# Machine-learning estimates

Calculations on AuBiNaRb in P2₁/m with ML-HSE06 hybrid DFT yield a predicted band-gap energy (incl. SOC) of 0.76 eV.

Calculations on N₂RaTi in I4̄2d with ML-r2SCAN+rVV10 yield a magnetic moment per atom of 0.000 μB per atom.

Calculations on an oxygen dopant on a selenium site (O_Se) in MoSe₄W in P6̄m2 (at the chemical potential limit most favorable to the defect) with ML-r2SCAN+rVV10 with HSE06 band edges (remark: further charges may be stable) yield a formation energy E_f of the defect with charge 0 for a Fermi level at the top of the valence band of 0.50 eV.

With ML-r2SCAN+rVV10 and r2SCAN, we obtain for Ag₂CdSe₃SiTe in Cm a Frohlich constant for electrons of 0.324.